Wherever a method is named below, the value is a machine-learned estimate of what it would give, not a calculation or measurement. Some random noise has been added.

For substitutional S located at the Si(100)/Ti5Sn3 boundary (remark: an idealized interface), ML-r²SCAN gives the segregation energy per atom (most stable interface position minus a position inside the semiconductor) as -2.9 eV.
The predicted interfacial segregation energy (energy at the preferred interface site, taking the semiconductor interior as zero) for interstitial Cu in the interfacial region of La/SiGe(110) (remark: an idealized interface), using ML-r²SCAN, is -1.5 eV.
Question: For Sc on Ge's site next to interstitial vanadium in zinc-blende SiGe (F-43m, an ordered alloy), what is the E<sub>bind</sub> for neutral pair from neutral constituents (energy cost of separating the pair) in ML-HSE? Answer: 2.2 eV.
Within ML-r²SCAN, the energy of segregation (dopant at the optimal interface site minus dopant in the semiconductor) for As at a site normally held by Si at the interface that SiGe(110) forms with Ti2Pd3 (relaxed from COD 1522188) (remark: an idealized interface) comes to about -0.6 eV.
Next is Pt(001) on IrO2(110) with 2/3 ML of Si between them (remark: this method has passed no lab check, and failed one on pairs that react), where ML-r2SCAN+rVV10 puts the relaxed work of separation at about 4.0 J/m2.
The ML-r2SCAN+rVV10 result for the interfacial work of separation of TiN(001) on ZnTiO3(10-14) with 12.4 atoms/nm² of Cl where the two meet (remark: this method failed a lab check: a work of adhesion's change between two substrates) is 0.6 J/m2.
In ML-HSE, the E$_{bind}$ for neutral defects (energy released on pairing) associated with Al on Ga's site next to interstitial Cr in β-Ga2O3 (C2/m) is 1.2 eV.
ML-r²SCAN predicts the impurity-modified work of separation for an interface holding 12.3 atoms/nm² of S between Ta(110) and polar orthorhombic hafnia-type HfO2(110) (remark: not checked against measurements) to be 0.44 J/m2.
Within ML-HSE, the E_bind for neutral pair from neutral constituents (> 0 is attractive) for an oxygen–gold defect pair (O_N–Au_B) in c-BN comes to 4.4 eV.
Entry for Be at a site normally held by Si at an interface site in the GdSi/SiGe(100) stack (remark: an idealized interface): ML-r²SCAN interfacial segregation energy (energy at the preferred interface site, taking the semiconductor interior as zero) = -1.5 eV.
